Estimates for ideal, clean interfaces

With ML-predicted r²SCAN+rVV10, we obtain for LaPt2(110) (Fd-3m) on Li2AgSb(110) (F-43m) (remark: this method failed a lab check: work of separation) a separation work of 1.8 J/m^2.
Calculations on Tb2O2Te(102) (I4/mmm) on Li2PdO2(001) (Immm) with ML-predicted r²SCAN+rVV10 yield a separation work of 1.2 J/m^2.